Machine-learning estimates, not calculations

At the ML-estimated r2SCAN+rVV10 level, tantalum nitride (101̄1) [P6̄2m]/thorium monotelluride (110) [Pm3̄m] shows a W_sep of 2.65 J m⁻². At the ML-estimated r2SCAN+rVV10 level, an antimony (0001)/tugarinovite-structured molybdenum dioxide (1̄01) stack (remark: this method has passed no lab check, and failed one on pairs that react) shows a W_sep of 0.33 J m⁻². According to ML-estimated r2SCAN+rVV10, V₃Ge (110) [Pm3̄n]/copper niobium sulfide (110) [P4̄3m] (remark: this method failed a lab check: work of separation) has a W_sep of 3.09 J m⁻². At the ML-estimated r2SCAN+rVV10 level, Mo₃B₂ (100) [P4/mbm]/vanadium aluminum carbide (0001) [P6₃/mmc] shows a W_sep of 5.41 J m⁻². At the ML-estimated r2SCAN+rVV10 level, SrIn₂P₂ (0001) [P6₃/mmc]/vanadium pentoxide (001) [P2₁/m] shows a W_sep of 1.25 J m⁻². At the ML-estimated r2SCAN+rVV10 level, Fm-3m Ir(111) on P6422 TaSi2(0001) shows a W_sep of 5.83 J m⁻². At the ML-estimated r2SCAN+rVV10 level, Ir₂Si (001) [Pnma]/tungsten carbide (101̄1) [P6̄m2] shows a W_sep of 4.67 J m⁻². According to ML-estimated r2SCAN+rVV10, hafnium (101̄0) [P6₃/mmc]/niobium nitride (101̄0) [P6̄m2] has a W_sep of 3.84 J m⁻². At the ML-estimated r2SCAN+rVV10 level, tungsten (100) [Im3̄m]/thorium disulfide (100) [Pnma] (remark: this method failed a lab check: work of separation) shows a W_sep of 2.37 J m⁻². At the ML-estimated r2SCAN+rVV10 level, Pnnm PtGe2(101) on P4/nmm BaHfN2(001) (remark: this method failed a lab check: work of separation) shows a W_sep of 0.98 J m⁻². According to ML-estimated r2SCAN+rVV10, In(101) on Al2O3(11−20) (corundum structure) (remark: this method failed a lab check: a work of adhesion's change between two substrates) has a W_sep of 0.6 J m⁻². According to ML-estimated r2SCAN+rVV10, zirconium carbide (100) [Fm3̄m]/lanthanum (0001) [P6₃/mmc] has a W_sep of 2.22 J m⁻². According to ML-estimated r2SCAN+rVV10, Rb₂HgO₂ (110) [I4/mmm]/KInTe₂ (100) [I4/mcm] has a W_sep of 0.24 J m⁻². According to ML-estimated r2SCAN+rVV10, zirconium (101̄0) [P6₃/mmc]/AuZn (110) [Pm3̄m] has a W_sep of 3.23 J m⁻². At the ML-estimated r2SCAN+rVV10 level, chromium tetraboride (101) [Pnnm]/nickel antimonide (101̄0) [P6₃/mmc] shows a W_sep of 1.64 J m⁻². According to ML-estimated r2SCAN+rVV10, erbium (0001) [P6₃/mmc]/ScAuSn (110) [F4̄3m] (remark: this method failed a lab check: work of separation) has a W_sep of 2.79 J m⁻². At the ML-estimated r2SCAN+rVV10 level, CoAl(110) on IrO2(101) (rutile structure) (remark: this method has passed no lab check, and failed one on pairs that react) shows a W_sep of 3.57 J m⁻². According to ML-estimated r2SCAN+rVV10, tantalum nitride (100) [Fm3̄m]/strontium (0001) [P6₃/mmc] has a W_sep of 1.24 J m⁻². At the ML-estimated r2SCAN+rVV10 level, an iridium (111)/titanium dioxide (001) (anatase type) stack (remark: this method failed a lab check: a work of adhesion's change between two substrates) shows a W_sep of 1.34 J m⁻². At the ML-estimated r2SCAN+rVV10 level, Ti₃AlC (111) [Pm3̄m]/palladium (111) [Fm3̄m] shows a W_sep of 5.37 J m⁻². At the ML-estimated r2SCAN+rVV10 level, R32 Ni3Se2(10-11) on P63/mmc Ho(0001) shows a W_sep of 2.96 J m⁻². At the ML-estimated r2SCAN+rVV10 level, ErMg (100) [Pm3̄m]/magnesium (101̄0) [P6₃/mmc] shows a W_sep of 1.69 J m⁻². According to ML-estimated r2SCAN+rVV10, a cerium (001)/indium oxide (112̄0) (corundum type) stack (remark: this method failed a lab check: a work of adhesion's change between two substrates) has a W_sep of 3.78 J m⁻². According to ML-estimated r2SCAN+rVV10, silicon (111) [Fd3̄m]/Ca₄Bi₂O (001) [I4/mmm] has a W_sep of 1.2 J m⁻².